Values estimated by a neural network for materials that may not exist:

ML-r²SCAN gives ZrAuInGa (space group Pmmm) an estimated band gap with spin-orbit coupling of 0.0 eV. ML-r²SCAN gives Zr7Pt3 (space group P63mc) an estimated band gap with spin-orbit coupling of 0.0 eV.